Values estimated by a neural network for materials that may not exist (not calculations).

ML-r2SCAN+rVV10 run on a-Zr0.45Si0.31Nb0.24O2.12 (remark: a learned potential made the glass) finished: energy of formation = -3.21 eV/atom
ML-r2SCAN+rVV10 run on a-Al0.51Sr0.37Si0.12O1.38 (remark: a learned potential made the glass) finished: energy of formation = -3.25 eV/atom
ML-r2SCAN+rVV10 run on a-La0.74Sn0.26O1.63 (remark: a learned potential made the glass) finished: energy of formation = -3.19 eV/atom
ML-r2SCAN run on a-Au0.52Ni0.26Zr0.13Al0.09 (remark: a learned potential made the glass) finished: energy of formation = -0.29 eV/atom
ML-r2SCAN+rVV10 run on a-As0.43Bi0.38Si0.19 (remark: a learned potential made the glass) finished: energy of formation = 0.02 eV/atom
ML-r2SCAN+rVV10 run on a-In0.83Ge0.11Nb0.06O1.61 (remark: a learned potential made the glass) finished: energy of formation = -1.87 eV/atom
ML-r2SCAN run on a-Ca0.68Zr0.21Mg0.11 (remark: a learned potential made the glass) finished: energy of formation = 0.15 eV/atom
ML-r2SCAN+rVV10 run on a-Ti0.54Ta0.26Al0.2O2.03 (remark: a learned potential made the glass) finished: energy of formation = -3.20 eV/atom
ML-r2SCAN+rVV10 run on a-La0.61B0.39O1.5 (remark: a learned potential made the glass) finished: energy of formation = -3.40 eV/atom
ML-r2SCAN+rVV10 run on amorphous silicon tantalum phosphorus zirconium oxynitride (Ta/(Si+Ta+P+Zr) = 0.33, P/(Si+Ta+P+Zr) = 0.21, Zr/(Si+Ta+P+Zr) = 0.03, N/(N+O) = 0.57) (remark: a learned potential made the glass) finished: energy of formation = -1.80 eV/atom
ML-r2SCAN+rVV10 run on a-Al0.62Si0.31Zn0.07O1.62 (remark: a learned potential made the glass) finished: energy of formation = -3.02 eV/atom
ML-r2SCAN+rVV10 run on amorphous Ta96La4 oxynitride with 20% N (remark: a learned potential made the glass) finished: energy of formation = -2.72 eV/atom
ML-r2SCAN+rVV10 run on a-La0.56Zr0.21Bi0.15Hf0.08O1.65 (remark: a learned potential made the glass) finished: energy of formation = -3.37 eV/atom
ML-r2SCAN+rVV10 run on a-S0.7Te0.24Ge0.06 (remark: a learned potential made the glass) finished: energy of formation = 0.07 eV/atom
ML-r2SCAN run on a-Ta0.41Ni0.36Al0.23 (remark: a learned potential made the glass) finished: energy of formation = -0.19 eV/atom
ML-r2SCAN run on amorphous Fe68Y32 (remark: a learned potential made the glass) finished: energy of formation = 0.12 eV/atom
ML-r2SCAN+rVV10 run on amorphous Zr97Na3 oxide (remark: a learned potential made the glass) finished: energy of formation = -3.64 eV/atom
ML-r2SCAN+rVV10 run on a-P0.43Te0.36Zr0.21 (remark: a learned potential made the glass) finished: energy of formation = -0.39 eV/atom
ML-r2SCAN+rVV10 run on amorphous Pb58C42 oxide (remark: a learned potential made the glass) finished: energy of formation = -1.74 eV/atom
ML-r2SCAN run on a-Mo0.72Al0.11Nb0.1Ti0.07 (remark: a learned potential made the glass) finished: energy of formation = 0.17 eV/atom
ML-r2SCAN+rVV10 run on a-Al0.42B0.33Hf0.25O1.63 (remark: a learned potential made the glass) finished: energy of formation = -3.14 eV/atom
ML-r2SCAN+rVV10 run on amorphous La41Ta31Si28 oxide (remark: a learned potential made the glass) finished: energy of formation = -3.35 eV/atom
ML-r2SCAN+rVV10 run on amorphous P19In81 (remark: a learned potential made the glass) finished: energy of formation = -0.01 eV/atom
ML-r2SCAN+rVV10 run on a-Zr0.77Si0.12Y0.11O1.94 (remark: a learned potential made the glass) finished: energy of formation = -3.61 eV/atom